Crystal; Space group; Case; Method; E_ads of CO (r2SCAN) [eV]
Pd2Cu10AgZr11; P4/mmm; (001) surface; ML-r2SCAN meta-GGA; -2.04